Machine-learning estimates, not calculations

Within ML-predicted HSE06, Be on Al's site next to interstitial O in α-Al2O3 (remark: shallow levels aren't counted) is found to have a transition level above valence band (0/-1) of 2.12 eV.

Within ML-r2SCAN, interstitial Hf atoms carrying total charge 0 in α-quartz SiO2 is found to have a rate-limiting migration barrier of 1.4 eV.

Within ML-estimated HSE06, the Pt-on-Si substitution and a single Ni interstitial side by side in diamond cubic Si is found to have a neutral complex dissociation energy of 0.53 eV.

Within surrogate HSE06, sulfur on the oxygen site paired with a missing oxygen atom in HfZrO4 (space group Pc) (an ordered alloy) (remark: shallow levels aren't counted) is found to have an energy of the +8/+6 transition above the valence band top of 0.8 eV.

Na occupying one Hf site immediately neighbouring a single Sr atom replacing Hf in monoclinic HfO2 was studied in ML-estimated HSE06 (remark: shallow levels aren't counted), where its energy of the -3/-5 transition below the conduction band bottom equals 3.15 eV.

Within ML-estimated HSE06, W_int [+6] in wurtzite BeO is found to have a long-range migration barrier of 3.76 eV.

Within surrogate HSE06, one Cl atom in an interstitial position immediately neighbouring an interstitial Cu atom in molybdenite (MoS2) (space group P63/mmc) (remark: shallow levels aren't counted) is found to have a thermodynamic charge transition level (+1/0) from the valence band of 0.59 eV.

Zinc in place of one gallium atom next to interstitial copper in β-Ga2O3 was studied in ML-estimated HSE06 (remark: shallow levels aren't counted), where its +1/0 thermodynamic level (from VBM) equals 2.4 eV.

Within ML-estimated HSE06, substitutional gallium on the fluorine sublattice next to a silicon atom occupying a calcium site in CaF2 (space group Fm-3m) is found to have a binding energy with the Fermi level at mid-gap of 2.85 eV.

A calcium atom occupying a scandium site next to a missing scandium atom in C-type Sc2O3 was studied in ML-HSE06 (remark: shallow levels aren't counted), where its -1/-2 thermodynamic level below the CBM equals 3.68 eV.

Within estimated HSE06, scandium in place of one tin atom next to an extra, interstitial hydrogen atom in romarchite (SnO) is found to have a binding energy (positive if they attract) (between neutral defects) of 1.2 eV.

The Ni_In-V_In pair with charge -4 in bixbyite In2O3 was studied in ML-estimated HSE06, where its migration barrier equals 1.88 eV.

Within ML-estimated r2SCAN, C_i in charge state +2 in ZnSe (space group F-43m) (zinc-blende) is found to have an activation energy for migration of 0.88 eV.

An I_S substitution next to a zinc atom occupying a tungsten site in 2H-WS2 was studied in estimated HSE06, where its binding energy (positive if they attract) (I_S(+1) + Zn_W(-3) → I_S–Zn_W(-2)) equals 1.75 eV.

Within ML-HSE06, sodium replacing a cerium atom paired with an extra, interstitial cobalt atom in ceria (CeO2) (space group Fm-3m) is found to have an energy lowering upon pairing, Na_Ce(-2) + Co_i(+3) → Na_Ce–Co_i(+1) of 2.33 eV.

A single Be interstitial adjacent to Al substituting for Ga in crystalline InGaZnO4, with Ga and Zn ordered in rows was studied in ML-estimated HSE06, where its binding energy (positive if they attract) (Fermi level at mid-gap) equals 0.06 eV.

Substitutional Mn on the Ga sublattice beside a Fe atom occupying a Ga site in wurtzite GaN was studied in ML-HSE06 (remark: shallow levels aren't counted), where its E(+2/+1) − E_VBM equals 0.22 eV.

A P substitutional paired with a vanadium substitutional in germanium (Ge) was studied in ML-HSE06 hybrid DFT, where its E_bind for p-type limit, EF = Ev (> 0 is attractive) equals -0.09 eV.

Within ML-estimated HSE06, Mn on the B site next to a Mn_i interstitial in zinc-blende BN is found to have a defect-pair binding energy for Mn_B(+1) + Mn_i(+2) → Mn_B–Mn_i(+3) of 0.36 eV.

Within ML-predicted HSE06, a complex of a single Si vacancy and La on the Si sublattice at nearest-neighbour separation in β-Si3N4 is found to have a binding energy (positive if they attract) (La_Si(+1) + v_Si(0) → La_Si–v_Si(+1)) of 3.58 eV.

Within ML-estimated HSE06, substitutional Li on the Al sublattice next to an extra, interstitial Cl atom in wurtzite AlN is found to have a reaction energy gain for Li_Al(0) + Cl_i(+1) → Li_Al–Cl_i(+1) of 1.8 eV.

Sc on Si's site next to interstitial vanadium (V, which isn't a vacancy) in 4H-SiC (space group P63mc) was studied in ML-DFT-HSE06, where its association energy (E_F at midgap, energy released on pairing) equals 1.5 eV.

Within surrogate HSE06, mobile interstitial In in the +3 charge state in tetragonal ZrO2 is found to have a migration energy of 2.05 eV.

An extra, interstitial H atom beside Nb at a Zn site in wurtzite ZnO was studied in ML-HSE06, where its complex binding energy, Nb_Zn(+2) + H_i(+1) → Nb_Zn–H_i(+3) equals -0.9 eV.

The As_O-K_i complex in rutile GeO2 (space group P42/mnm) was studied in ML-HSE06 (remark: shallow levels aren't counted), where its +1/0 ionization level above the VBM equals 1.9 eV.

A single P atom replacing Se in the first coordination shell of Ca occupying one W site in bulk 2H-WSe2 was studied in ML-HSE06, where its binding energy for all-neutral constituents equals 0.76 eV.

Within ML-HSE06, the Nb_Sn-Ni_i pair in rutile SnO2 (remark: shallow levels aren't counted) is found to have a (+3/+2) level measured from the valence band maximum of 1.58 eV.

Within estimated HSE06, Ca replacing a Ga atom next to a Ga atom occupying an As site in zinc-blende GaAs (space group F-43m) is found to have a Fermi-level-dependent binding energy at the valence band's top of 0.85 eV.

A Na_In substitution paired with Sn at an In site in zinc-blende InP was studied in ML-estimated HSE06, where its neutral complex dissociation energy equals 1.6 eV.

A single Ca atom replacing Ti and the Zn_Ti substitutional defect side by side in tetragonal SrTiO3 was studied in surrogate HSE06 (remark: shallow levels aren't counted), where its energy of the -2/-4 transition above the valence band top equals 1.1 eV.

Pt hopping via vacancies in Rh (space group Fm-3m) (fcc, on Rh's site, paired with a vacancy of Rh) was studied in ML-r2SCAN, where its kinetic barrier to long-range diffusion equals 1.9 eV.

The Ag_C-Sn_C pair in C (space group Fd-3m) was studied in ML-predicted HSE06 (remark: shallow levels aren't counted), where its -1/-2 level relative to the VBM equals 5.04 eV.